Estimated by a model fitted to DFT

Formula & Theory & Remark & Work of separation W_sep [J/m^2] \\
\hline
Fm-3m Ag(111) on Pm-3m CoGa(110) & ML-estimated r2SCAN+rVV10 & - & 2.34 \\
Ru₅Si₃(010) on Si₃Ge(112) [diamond structure (110)] & ML-estimated r2SCAN+rVV10 & this method failed a lab check: work of separation & 4.36 \\
aluminum(111)/tungsten disilicide (110) (molybdenum disilicide type) & ML-estimated r2SCAN+rVV10 & this method has passed no lab check, and failed one on pairs that react & 2.84 \\
Im-3m Mo(100) on I4/mmm Ba2PbO4(001) & ML-estimated r2SCAN+rVV10 & this method failed a lab check: work of separation & 2.61 \\
Pm-3m Ti3AlN(100) on Fm-3m HgF2(100) & ML-estimated r2SCAN+rVV10 & this method failed a lab check: work of separation & 3.94 \\
Fm-3m Pt(111) on C2/c Pd5B2(201) & ML-estimated r2SCAN+rVV10 & - & 3.45 \\
germanium selenide (100) on barium chloride (001) & ML-estimated r2SCAN+rVV10 & - & 0.31 \\
P4/mbm Mo3B2(110) on P42/mnm MgF2(100) & ML-estimated r2SCAN+rVV10 & this method failed a lab check: work of separation & 0.64 \\
TaNi₃(010) on bismuth phosphate (101̄0) & ML-estimated r2SCAN+rVV10 & this method failed a lab check: work of separation & 1.92 \\
P-3m1 TiS2(0001) on Cmcm AgCuS(010) & ML-estimated r2SCAN+rVV10 & - & 0.25 \\
chromium(100) on KDyS₂(0001) & ML-estimated r2SCAN+rVV10 & this method failed a lab check: work of separation & 0.29 \\
Zr₂Se(010) on Ti₈C₅(0001) & ML-estimated r2SCAN+rVV10 & - & 4.04 \\
potassium(100) on yttrium sesquicarbide (100) & ML-estimated r2SCAN+rVV10 & - & 0.83 \\
copper(100) on MgMoN₂(0001) & ML-estimated r2SCAN+rVV10 & this method failed a lab check: work of separation & 2.16 \\
P-62m TaN(10-11) on P63/mmc Ti2AlC(0001) & ML-estimated r2SCAN+rVV10 & - & 4.21 \\
ruthenium(0001) on YPt₃(111) & ML-estimated r2SCAN+rVV10 & - & 4.05 \\